Approximate values from a learned model (not simulated directly).

At the ML-r2SCAN level, In₂Zn₃Ag₃ [Pmna] shows an elastic shear modulus of 19.5 GPa.